Al (Fm-3m), dilute La solute
functional: ML-r²SCAN
heat of solution from its element: 0.45 eV